Machine-learned estimates follow: all values approximate what the named method would give, and none is a calculation or measurement. Some random noise has been added.

Using surrogate HSE06, we find that the binding energy (positive if they attract) (between neutral defects) for Pd_Ge-Mn_i in zinc blende SiGe (ordered mixed crystal) is 1.7 eV.
For the interstitial binding energy (relative to the existing neutral cluster and a distant neutral interstitial, positive if bound) for the Zn4V cluster in diamond cubic elemental silicon (Fd-3m, cubic) with an extra zirconium atom between lattice sites attached, the surrogate HSE06 value is about 2.34 eV.
The surrogate HSE06 prediction for the incremental interstitial binding energy of the complex formed when a single tungsten interstitial joins the vacancy-dopant cluster SV in Ge (remark: all defects neutral) is 2.88 eV.
With exchange and correlation described by surrogate HSE06, the interstitial trapping energy for the platinum interstitial bound to a single C2V defect in Si-I (remark: all defects neutral) is 4.0 eV.
The surrogate HSE06 result for the interstitial detachment energy (cost of moving the added interstitial far from the cluster, all species neutral) of the iron interstitial trapped by the Sb3V complex in Ge is 2.76 eV.
In the case of the complex formed when an interstitial manganese atom joins the vacancy-dopant cluster Mg4V in diamond cubic Si (Fd-3m) (remark: all defects neutral), the binding energy of the added interstitial from surrogate HSE06 is about 2.26 eV.
The surrogate HSE06 prediction for the total complex binding energy (summed formation energies of the neutral constituents minus that of the neutral cluster) of a vacancy whose nearest neighbours include one Sn and one C in elemental silicon (Si) is about 1.93 eV.
The surrogate HSE06 result for the binding energy (positive if they attract) (between neutral defects) of the complex formed by silver replacing silicon and the carbon interstitial (Ag(Si)–C(i)) in zinc-blende SiGe (an ordered alloy) is about 0.89 eV.
If you need the binding energy (positive if they attract) (between neutral defects) for a complex of a substitutional Na atom and a vanadium interstitial in Si, surrogate HSE06 gives 2.7 eV.
Within the surrogate HSE06 approximation, the binding energy (positive if they attract) (between neutral defects) for a defect pair of a substitutional cadmium dopant and a substitutional cadmium dopant in diamond-cubic Ge (Fd3̄m, No. 227) takes the value about 1.2 eV.
We consider a complex of B in an interstitial position and an In substitutional on Si (B_i–In_Si) in zinc-blende Si0.5Ge0.5 (ordered alloy phase), for which the surrogate HSE06 E_bind for neutral pair from neutral constituents (energy cost of separating the pair) is 1.3 eV.
The binding energy (positive if they attract) (between neutral defects) that surrogate HSE06 assigns to a Co interstitial defect complexed with a Ta-for-Ge substitution (Coᵢ–Ta_Ge) in zinc-blende Si₀.₅Ge₀.₅ (ordered alloy) is 0.88 eV.
